W3MnRh4B4 (#6), (010) face | ML-DFT (r2SCAN) | surface energy γ 2.87 J m-2